Surrogate-model predictions

When a pair made of hafnium-site lutetium and oxygen-site arsenic in HfO2 (hafnium dioxide) [Pca21] is calculated with estimated HSE, the association energy ((As(O)-Lu(Hf))[4+] from As(O)[5+] + Lu(Hf)[-], energy released on pairing) is 1.21 eV.